# Properties predicted by machine learning for possibly hypothetical materials (not calculations)

[ML-DFT-r2SCAN] I1 K1 O6 Pb1 (space group P6322): highest thickness coupling coefficient k_t² = 0.00 %
[ML-DFT-r2SCAN] Be3 F9 K1 Mg1 (space group P-6c2): highest thickness coupling coefficient k_t² = 0.15 %
[ML-DFT-r2SCAN] O19 Ta7 Tb1 (space group P-6c2): highest thickness coupling coefficient k_t² = 0.00 %
[ML-DFT-r2SCAN] Cu16CoMo7O32 (space group P1): highest thickness coupling coefficient k_t² = 0.65 %
[ML-DFT-r2SCAN] Ga4 Li3 Na1 S8 (space group P3121): highest thickness coupling coefficient k_t² = 0.32 %
[ML-DFT-r2SCAN] Ag6 In3 S12 Tm1 Y2 (space group C2): highest thickness coupling coefficient k_t² = 0.69 %
[ML-DFT-r2SCAN] SnAsN3 (space group P21): highest thickness coupling coefficient k_t² = 2.90 %
[ML-r²SCAN+rVV10 and r²SCAN] BaGaSb (space group P3m1): highest thickness coupling coefficient k_t² = 3.01 %
[ML-DFT-r2SCAN] Al1 In2 Li3 Te6 (space group I-42d): highest thickness coupling coefficient k_t² = 0.18 %
[ML-DFT-r2SCAN] Mg2 O2 Se1 Te1 Zn2 (space group Cc): highest thickness coupling coefficient k_t² = 1.91 %
[ML-DFT-r2SCAN] As2 Cd1 Cu1 La1 (space group P3m1): highest thickness coupling coefficient k_t² = 0.57 %
[ML-DFT-r2SCAN] B17 N3 O21 (space group P1): highest thickness coupling coefficient k_t² = 1.55 %